V$_{2}$GePd$_{3}$O$_{13}$ [P2$_{1}$]
functional: ML-DFT-r2SCAN
mean electron effective mass: 1.83 electron masses

CoGdSi [P4/nmm], Co and Gd on each other's sites, charge: 0
functional: ML-DFT-r2SCAN
energy to exchange two nearby atoms: 4.64 eV

AlRuCoCr [F$\bar{4}$3m], neutral V$_\text{Al}$, under aluminum-rich conditions
functional: ML-DFT-r2SCAN
formation energy: 4.16 eV

Li4Sc3YS8 [R-3m]
functional: ML-DFT-r2SCAN
mean electron effective mass: 0.64 electron masses

interface of In$_{0.9375}$Al$_{0.0625}$As$_{0.75}$P$_{0.25}$ with InGaP (In fraction 0.1875) (substrate: InP(001))
functional: ML-HSE06 + SOC
remark: this method failed a lab check
electron barrier from the first layer into the second: 0.43 eV

La11Ni4O26 [P-1]
functional: ML-DFT-r2SCAN
shear modulus: 55 GPa

Yb$_{2}$Ge$_{2}$PdPt [Imm2]
functional: ML-DFT-r2SCAN
predicted band gap: 0.00 eV

BiLaO$_{3}$ [R3c], H$_\text{i}$
functional: an ML model of the study of a defect (r2SCAN, against HSE06's band edges)
remark: further charges may be stable
defect's formation energy in mid-gap, under the growth that favours it: 0.65 eV

Zn$_{3}$CaBa [Cmcm]
functional: ML-DFT-r2SCAN
resistivity at 300 K: 52 μΩ cm

NiTe$_{2}$/ML SnS
functional: ML-r2SCAN+rVV10 with HSE06 band edges
remark: this method failed a lab check
electron barrier: 1.24 eV

a-Si$_{0.68}$In$_{0.25}$B$_{0.07}$O$_{0.826}$N$_{0.676}$
functional: ML-r2SCAN with HSE06's shift
remark: a learned potential made the glass; this method failed a lab check
predicted Tauc gap: 3.73 eV

Au(111) on Zr-ended CaZrO3(010) (orthorhombic perovskite structure)
functional: ML-r2SCAN+rVV10
remark: this method failed a lab check
work of separation: 0.96 J/m²

ScS (100) contact on hexagonal ZnS (0001)A [4H polytype]
functional: ML-r2SCAN+rVV10 with HSE06 band edges
remark: this method failed a lab check
electron barrier: 1.04 eV

SrCdZnO3 [Cmc21]
functional: ML-DFT-r2SCAN
formation energy: -1.93 eV per atom

nickel sulfate [Pnma]
functional: ML-r2SCAN+U
mean electron effective mass: 18.5 electron masses

WSe$_{2}$ (0001) grown on KHgF$_{3}$ (100)
functional: ML-r2SCAN+rVV10 with HSE06 band edges
valence offset (film less substrate): 0.68 eV